crystal, theory, remark, result
Al0.375Ga0.625As0.3125P0.375Sb0.3125/Ge on AlAs(001), ML-HSE06 with spin–orbit coupling, this method failed a lab check, conduction band offset ΔEc (positive if lower in Al0.375Ga0.625As0.3125P0.375Sb0.3125) -0.25 eV
GaSb/Al0.9375Ga0.0625As0.1875Sb0.8125 on InP(001), ML-HSE06 with spin–orbit coupling, this method failed a lab check, conduction band offset ΔEc (positive if lower in GaSb) -0.05 eV
In0.375Ga0.625As0.8125Sb0.1875/InP on InP(001), ML-HSE06 with spin–orbit coupling, this method failed a lab check, conduction band offset ΔEc (positive if lower in In0.375Ga0.625As0.8125Sb0.1875) 0.24 eV
interface of AlAs with GaP on a (001) GaAs0.8125Sb0.1875 substrate, ML-HSE06 with spin–orbit coupling, this method failed a lab check, conduction band offset ΔEc (positive if lower in AlAs) -0.17 eV
InP/In0.875Al0.125As0.5625Sb0.4375 on InP(001), ML-HSE06 with spin–orbit coupling, this method failed a lab check, conduction band offset ΔEc (positive if lower in InP) -0.05 eV
interface of Al0.6875Ga0.3125As0.4375P0.5625 with AlP on a (110) Hg0.3125Mg0.6875S substrate, ML-HSE06 with spin–orbit coupling, this method failed a lab check, conduction band offset ΔEc (positive if lower in Al0.6875Ga0.3125As0.4375P0.5625) -0.29 eV
interface of Si0.25Ge0.75 with Si0.3125Ge0.6875 on a (001) Si0.59Ge0.41 substrate, ML-HSE06 with spin–orbit coupling, this method failed a lab check, conduction band offset ΔEc (positive if lower in Si0.25Ge0.75) -0.02 eV
interface of In0.25Al0.25Ga0.5As0.25Sb0.75 with InAs on a (110) InAs substrate, ML-HSE06 with spin–orbit coupling, this method failed a lab check, conduction band offset ΔEc (positive if lower in In0.25Al0.25Ga0.5As0.25Sb0.75) -0.86 eV
interface of In0.0625Ga0.9375P0.9375Sb0.0625 with In0.5625Al0.4375As on a (001) GaAs substrate, ML-HSE06 with spin–orbit coupling, this method failed a lab check, conduction band offset ΔEc (positive if lower in In0.0625Ga0.9375P0.9375Sb0.0625) -0.11 eV
interface of CdS0.8125Se0.1875 with In0.8125Al0.1875As on a (001) GaSb substrate, ML-HSE06 with spin–orbit coupling, this method failed a lab check, conduction band offset ΔEc (positive if lower in CdS0.8125Se0.1875) -0.11 eV
interface of In0.4375Ga0.5625As with In0.25Ga0.75As on a (110) InAs substrate, ML-HSE06 with spin–orbit coupling, this method failed a lab check, conduction band offset ΔEc (positive if lower in In0.4375Ga0.5625As) -0.01 eV
interface of Al0.5In0.5N with In0.125Al0.5Ga0.375N on a (0001) GaN substrate, ML-HSE06 with spin–orbit coupling, this method failed a lab check, conduction band offset ΔEc (positive if lower in Al0.5In0.5N) 0.78 eV
In0.1875Al0.8125As0.125P0.875/Al0.75Ga0.25As0.75Sb0.25 on GaAs(001), ML-HSE06 with spin–orbit coupling, this method failed a lab check, conduction band offset ΔEc (positive if lower in In0.1875Al0.8125As0.125P0.875) 0.29 eV
Si0.09375Ge0.90625/Cd0.0625Mg0.9375S on Si0.96Ge0.04(110), ML-HSE06 with spin–orbit coupling, this method failed a lab check, conduction band offset ΔEc (positive if lower in Si0.09375Ge0.90625) 0.37 eV
Mg0.125Cd0.875O/In0.125Al0.4375Ga0.4375N on AlN(10−10), ML-HSE06 with spin–orbit coupling, this method failed a lab check, conduction band offset ΔEc (positive if lower in Mg0.125Cd0.875O) 1.34 eV
In0.8125Al0.125Ga0.0625As/GaSb on GaSb(001), ML-HSE06 with spin–orbit coupling, this method failed a lab check, conduction band offset ΔEc (positive if lower in In0.8125Al0.125Ga0.0625As) 0.74 eV
interface of In0.375Al0.375Ga0.25As0.6875P0.3125 with In0.6875Al0.3125As on a (001) GaSb substrate, ML-HSE06 with spin–orbit coupling, this method failed a lab check, conduction band offset ΔEc (positive if lower in In0.375Al0.375Ga0.25As0.6875P0.3125) -0.20 eV
Al0.8125Ga0.1875N/Mg0.125Zn0.875O on Al0.1875Ga0.8125N(0001), ML-HSE06 with spin–orbit coupling, this method failed a lab check, conduction band offset ΔEc (positive if lower in Al0.8125Ga0.1875N) -1.25 eV
interface of In0.125Al0.875N with In0.375Al0.625N on a (0001) In0.125Al0.75Ga0.125N substrate, ML-HSE06 with spin–orbit coupling, this method failed a lab check, conduction band offset ΔEc (positive if lower in In0.125Al0.875N) -1.04 eV
interface of GaN with In0.25Al0.3125Ga0.4375N on a (0001) AlN substrate, ML-HSE06 with spin–orbit coupling, this method failed a lab check, conduction band offset ΔEc (positive if lower in GaN) -0.40 eV
In0.375Al0.375Ga0.25N/AlN on Al0.25Ga0.75N(0001), ML-HSE06 with spin–orbit coupling, this method failed a lab check, conduction band offset ΔEc (positive if lower in In0.375Al0.375Ga0.25N) 1.72 eV
interface of In0.125Ga0.875As0.625Sb0.375 with Zn0.375Cd0.125Mg0.5Se on a (001) ZnTe substrate, ML-HSE06 with spin–orbit coupling, this method failed a lab check, conduction band offset ΔEc (positive if lower in In0.125Ga0.875As0.625Sb0.375) 0.55 eV
AlAs0.875P0.125/InAs0.625P0.375 on AlP(110), ML-HSE06 with spin–orbit coupling, this method failed a lab check, conduction band offset ΔEc (positive if lower in AlAs0.875P0.125) -0.38 eV
interface of GaAs0.0625P0.9375 with In0.3125Al0.25Ga0.4375As on a (001) GaAs0.5625P0.4375 substrate, ML-HSE06 with spin–orbit coupling, this method failed a lab check, conduction band offset ΔEc (positive if lower in GaAs0.0625P0.9375) -0.09 eV